# Predictions of a model fitted to DFT for possibly hypothetical materials (not calculations)

Ga3Ge2 (01-13) [P-3m1, No. 164] by ML-r2SCAN => work function 4.50 eV
a-HfTiLaOx (Hf:Ti:La = 65:21:14) by ML-r²SCAN+rVV10 (remark: a learned potential made the glass) => density 7.92 g/cm³
Rb3NaMn2Br9 [P-3m1, No. 164] by ML-r²SCAN+U+rVV10 => predicted band gap 0.00 eV
WS2 monolayer covered by a-ScN by ML-r²SCAN with hybrid band edges (remark: a learned potential made the glass; this method failed a lab check) => electron barrier 0.98 eV
TlCoAgBr2Cl2 [P-1, No. 2] by ML-HSE06 => predicted band gap 3.42 eV
β-Al1.25In0.25Ga0.5O3/β-(AlxGa1−x)2O3 (x = 0.125) heterostructure grown on β-Al0.25In0.25Ga1.5O3(010) by an ML model of a dielectric-dependent hybrid with spin–orbit coupling (remark: this method failed a lab check) => hole barrier from the first layer into the second -0.19 eV
Zr2TiO6 [P21/c] by ML-r²SCAN0 => electronic permittivity 4.53
β-Al0.25Ga1.75O3/β-Al0.75In0.5Ga0.75O3 on β-In0.25Ga1.75O3(010) by an ML model of a dielectric-dependent hybrid with spin–orbit coupling (remark: this method failed a lab check) => electron barrier from the first layer into the second -0.17 eV
amorphous SiO2/HfO2 with an oxide layer of 75% Ca and 25% V by ML-r2SCAN (remark: a learned potential made the glass; this method failed a lab check; the HfO2 is largely crystalline) => threshold shift -0.661 V
SmWN3 [C2/c, No. 15], neutral V_N, N-rich conditions by ML-r2SCAN => formation energy 3.16 eV
CsLaP4O12 [P2_1, No. 4] by ML-HSE06 => predicted band gap 7.53 eV
TiSi4HN7 [Pm, No. 6] by ML-r2SCAN => mean lattice thermal conductivity with one isotope of each element at 300 K by the Boltzmann equation in r2SCAN 39 W/(m K)
NiAuIn2 [Fm-3m, No. 225] by ML-r2SCAN => shear modulus 20.3 GPa
Fe3Ag3Sn4Ge2O18 [P1, No. 1] by ML-r²SCAN+U => hole mass 9.8 m_e
CsInTe2 [I-4m2, No. 119] by ML-r2SCAN => formation energy -0.89 eV/atom
K2ThCl6 [P21/c] by ML-r²SCAN+rVV10 => hole mass 8.7 m_e